## Ga4SnSe7 in Pmn21
ML-r2SCAN+rVV10 results
electron mass (along c): 0.68 m_e

## RhBiI₆ in C2/m
ML-r2SCAN+rVV10 results
density: 5.79 g/cm³

## HfGeF₈ in Pmma
ML-r2SCAN + SOC results
conduction spin splitting coefficient α: 0.0000 eV Å

## Li₂La₂MnFe₂F₁₅ in I4/mmm
ML-DFT-HSE06 results
estimated least direct gap: 3.17 eV

## Sr2LaInTe4 in P2/m
ML-r2SCAN+rVV10 shifted to the HSE06 gap results
direct absorption at 589 nm: 5.3 per μm

## Sr2MnTeO6 in Fm-3m
ML-r2SCAN+U and HSE06 results
highest polar longitudinal frequency: 750 cm-1

## Hg5SeS4 in P3m1
ML-r2SCAN+rVV10 results
net moment: 0.000 μB/atom

## PtSbTe in Pmn2₁
ML-r2SCAN+rVV10 results
transverse sound speed: 1.77 km/s